Approximate values: calculated results with some random noise added.

Estimated valence-band edge of the film above that of the substrate for monoclinic B4C (010) grown on cubic CeO2 (111) (approximate r2SCAN+rVV10 with HSE06 band edges): 2.0 eV.
Entry for P_i migration in zinc selenide (1+ charge state): approximate r2SCAN 3D migration barrier = about 1.09 eV.
When Fm-3m Na2Se(110) on Pn-3m Ag2O(110) is treated with approximate r2SCAN+rVV10, the W_sep is 1.29 J/m².
The approximate HSE06 + SOC conduction-band edge of the second layer above that of the first layer for the GaAs/GaSb0.25As0.75 heterojunction, strained to AlAs0.9375P0.0625 (001) is about 0.0 eV.
For a system consisting of Al on Ge's site next to Y on Ge's site in α-quartz GeO2 (P3121) (remark: Al_Ge–Y_Ge can rearrange into a lower defect; Y_Ge can rearrange into a lower defect), the approximate PBE0 binding energy for Al_Ge′ + Y_Ge^{×} → (Al_Ge-Y_Ge)′ (positive if bound) is 0.2 eV.
Method: approximate r2SCAN; property: 3D migration barrier; structure: Al migration by the interstitial mechanism in HfSiO4 (I41/amd, zircon-type, charge +1); value: 1.7 eV.
The predicted E(interstitial at interface) − E(main interface site) for the InAs/GaSb(001) heterojunction with an interfacial H interstitial (1.33×10¹⁴ cm⁻²), using approximate HSE06, is about 0.10 eV.
Based on approximate HSE06, the (-/2-) defect level below the bottom of the conduction band for Li on Al's site next to Zn on Al's site in wurtzite AlN (P63mc) is estimated at about 4.19 eV.
This section concerns GaAs/In0.0625Al0.9375As0.4375P0.5625 on GaAs(001), whose valence-band edge of the first layer above that of the second layer in approximate HSE06 + SOC is 0.6 eV.
Question: For a defect pair of fluorine substituting for oxygen and yttrium substituting for hafnium in hafnon (hafnium silicate), what is the (+/0) defect level above the top of the valence band in approximate HSE06? Answer: -0.16 eV.
For a system consisting of a defect pair of arsenic substituting for germanium and gallium substituting for germanium in rutile germania, the approximate HSE06 binding energy for neutral pair from neutral constituents (positive if bound) is 4.16 eV.
Approximate HSE06 puts the 3D migration barrier for Cr_i migration in zinc telluride (1+ charge state, unpaired electrons: 5) at 0.2 eV.
Density functional theory with approximate r2SCAN puts the ΔE (substituting for Ge in bulk Si0.5Ge0.5, relative to the main interface site) for Ga in place of Ge or Si at the interface of Si0.5Ge0.5 on Si(110) (1.19×10¹⁴ per cm²) (remark: the alloy is an ordered stand-in) at -0.04 eV.
